Surrogate-model predictions

Formula, Symmetry, Case, Functional, Remark, Result
zinc-blende ZnS, F-43m, Lu on Zn's site next to interstitial Cr, ML-estimated HSE06, shallow levels aren't counted, donor level (0/+) above E_v 2.79 eV
molybdenite (MoS2), P6_3/mmc, pair made of a sulfur vacancy defect and gallium replacing molybdenum (VS–GaMo), ML-estimated HSE06, shallow levels aren't counted, double acceptor level (2-/-) above E_v 0.64 eV
MgO, Fm-3m, pair made of phosphorus replacing oxygen and fluorine replacing oxygen (PO–FO), surrogate HSE06, shallow levels aren't counted, transition level (2+/4+) above E_v 0.77 eV
Si-I, -, pair made of an interstitial potassium atom and an interstitial carbon atom (K_i–C_i), surrogate HSE06, shallow levels aren't counted, donor level (0/+) above E_v 0.65 eV
rutile SnO2, P42/mnm, Re on Sn's site next to interstitial Co, ML-predicted HSE06, shallow levels aren't counted, triple donor level (2+/3+) above E_v 1.76 eV
wurtzite AlN, P6_3mc, pair made of manganese replacing aluminum and gallium replacing aluminum (MnAl–GaAl), ML-HSE06, shallow levels aren't counted, acceptor level (-/0) above E_v 2.35 eV
ZrSiO4, I4_1/amd, pair made of an interstitial lithium atom and aluminum replacing zirconium (Li_i–Al_Zr), surrogate HSE06, shallow levels aren't counted, transition level (2-/0) above E_v 6.29 eV
cuprite (Cu2O), -, pair made of chlorine replacing oxygen and calcium replacing copper (ClO–CaCu), ML-predicted HSE06, shallow levels aren't counted, transition level (0/2+) above E_v 0.7 eV
monoclinic HfO2, P21/c, Mn on Hf's site next to interstitial H, ML-predicted HSE06, shallow levels aren't counted, acceptor level (-/0) above E_v 2.49 eV
4H-SiC, -, pair made of an interstitial nitrogen atom and an interstitial fluorine atom (N_i–F_i), ML-HSE06, shallow levels aren't counted, double donor level (+/2+) above E_v 0.85 eV
bixbyite In2O3, Ia-3, pair made of rhenium replacing indium and beryllium replacing indium (ReIn–BeIn), ML-estimated HSE06, shallow levels aren't counted, double donor level (+/2+) above E_v 2.29 eV
rutile GeO2, P4_2/mnm, pair made of silicon replacing germanium and selenium replacing oxygen (SiGe–SeO), estimated HSE06, shallow levels aren't counted, transition level (2+/4+) above E_v 0.3 eV
InGaZnO4, P2/m, "pair made of an interstitial iron atom and sulfur replacing oxygen (Fe_i–S_O), ordered mixed crystal", ML-HSE06, shallow levels aren't counted, transition level (4+/5+) above E_v 0.39 eV
monoclinic Ga2O3, -, pair made of an oxygen interstitial and zinc replacing gallium (O_i–Zn_Ga), ML-predicted HSE06, shallow levels aren't counted, transition level (3-/-) above E_v 3.7 eV
HfZrO4, Pc, "Y on Zr's site next to interstitial Cu, an ordered alloy", ML-HSE06, shallow levels aren't counted, donor level (0/+) above E_v 2.51 eV
rhombohedral LaAlO3, -, pair made of phosphorus replacing aluminum and gallium replacing oxygen (PAl–GaO), surrogate HSE06, shallow levels aren't counted, triple donor level (2+/3+) above E_v 2.5 eV